Estimates, from a fitted model

# ML-estimated band-gap energy [eV]; ML-estimated bulk modulus [GPa]; ML-estimated Knoop hardness [GPa]; ML-estimated Debye characteristic temperature [K]; ML-estimated melting point [kelvin]
In0.98Ga0.02N | 0.9 131 8.2 390 1600
Li0.2CrAg0.8Se2 | 0.62 64 1.88 200 1300
Ca2BaBr2O2 | 5.4 46.7 2.19 260 1500
La0.75Bi1.25S3 | 1.1 52 1.67 230 1400
FeI1.96Ge0.04 | 4.3 18.2 1.09 130 840
Rb4Li9(SbS3)4 | 2.7 20.6 1.24 220 890
Na0.11K0.89AsSe2 | 1.9 16.3 0.70 160 720
ZnAsS2.88Pd0.12 | 1.9 26.0 1.63 240 870
ReK2F9 | 3.5 18.2 1.09 200 510
Ge0.321Sb0.749S2 [No. 160] | 1.8 25.3 1.23 220 830
BiRb2KCl6 | 3.3 15.9 0.58 160 850
O8SSiV2 | 2.2 39.4 6.9 460 1100
CdNd2BaS5 | 2.4 62 3.03 260 1700
Mo0.93Nb0.07S2 | 1.8 55 5.6 310 1500
tantalum pentaiodide (TaI5) | 1.3 11.2 0.88 99 660
Lu2Cr0.1Mo0.9O6 | 3.0 140 7.5 360 1900
Ba0.2Sr0.8O | 4.9 88 4.86 380 2400
Ge0.8Ti0.2O2 | 3.8 200 11.7 680 1400
Li17La3H2N8 | 2.1 63 5.8 540 1200
NiRb10Ge12N12 | 1.6 42.4 3.99 260 1000
K8Ce15N25 [No. 167] | 1.7 97 6.5 350 1800
Cs0.9Rb0.1Cd4Ga5S12 | 3.0 37.0 2.58 240 1300
H2PtCl6 [Fm-3m] | 2.1 14.0 1.20 170 410
Hg9ZrRb6Se14 | 1.6 23.4 0.80 130 990